Task: estimate the ML-r2SCAN result for HfLi$_{4}$N$_{5}$ in Pbam.
Answer: estimated band gap 0.00 eV